Estimated by a model fitted to DFT

With surrogate r2SCAN+rVV10, we obtain for the AlF3 (10-14)/Tl2PtCl6 (110) interface a work of separation of 0.6 J/m².
Calculations on cubic Li$_3$Sb(110) deposited on orthorhombic Ca$_3$SiO(100) with surrogate r2SCAN+rVV10 yield a work of separation of 0.9 J/m².
With surrogate r2SCAN+rVV10, we obtain for rhombohedral RbLuS$_2$(0001) deposited on orthorhombic Cs$_2$P$_3$(111) a work of separation of 0.3 J/m².
With surrogate r2SCAN+rVV10, we obtain for monoclinic NbSe$_3$(10$\bar{1}$) deposited on monoclinic Y$_2$Si$_2$O$_7$(010) (remark: this method failed a lab check: work of separation) a work of separation of 0.4 J/m².